ML-r²SCAN predicts that the (101) surface of Hf10Zr2In6BC8 (C2/m) has a work function of 3.87 eV.
ML-r²SCAN predicts that CdGa4As4S (R3m) has an ε∞ (r2SCAN) of 10.3.
ML-r²SCAN+rVV10 predicts that silicon germanium aluminum oxide glass (Si0.53Ge0.41Al0.06O1.97) (remark: a learned potential made the glass) has a modulus of elasticity of 57 GPa.
an ML model of the study of adsorption in HSE06+D4 (starting from r²SCAN's structures) predicts that a Zn2GeSiS4(100) slab (I-4) has an oxygen adsorption energy E_ads at the HSE06-D4 level of -0.35 eV.